Estimates, from a fitted model

# ML-estimated Poisson's ratio; ML-estimated Young's modulus [GPa]; ML-estimated bulk modulus B [GPa]; ML-estimated enthalpy of formation [eV/atom]
NdV0.3Ta0.7Ge3 = 0.23, 169, 112, -0.61
GeNb₂O₆ = 0.28, 159, 130, -2.53
MoSPd = 0.34, 135, 143, -0.51
W₀.₈Mo₀.₂C₁.₀₀₇ = 0.20, 639, 391, -0.22
Ce₀.₉₇Pt₀.₀₃ = 0.25, 32.4, 21.7, -0.14
Ho2Co3Si4 = 0.24, 220, 145, -0.77
Nd₃Fe₃Au₄O₁₅ = 0.33, 139, 141, -1.79